crystal, symmetry, system, theory, remark, result
"interface of β-(AlxGa1−x)2O3 (x = 0.375) with β-(InxGa1−x)2O3 (x = 0.125), (010) orientation, at the in-plane lattice constant of β-In0.25Ga1.75O3", -, -, an ML model of a dielectric-dependent hybrid with spin–orbit coupling, this method failed a lab check, conduction-band offset (β-In0.25Ga1.75O3 minus β-Al0.75Ga1.25O3) -0.9 eV
Sn4GeS6, "Cc, No. 9", at 300 kelvin, ML-DFT (r2SCAN), -, κ_lat without phonon-isotope scattering 0.6 W/mK
CsHgSeCl, "Pbam, No. 55", -, ML-DFT (r2SCAN), -, effective mass of electrons 0.4 m_e
BaMnSiS5, "C2/c, No. 15", -, ML-DFT (r2SCAN), -, mean linear CTE at 300 K 13 ppm/°C